ML estimates for known or invented materials.

[ML-r²SCAN] LaNi4Sn12 (No. 204): transport spin polarization P_t = 15 %
[ML-r²SCAN+U] TiMo(PO4)3 (No. 161): energy separation to the next valence band of the same spin = 0.002 eV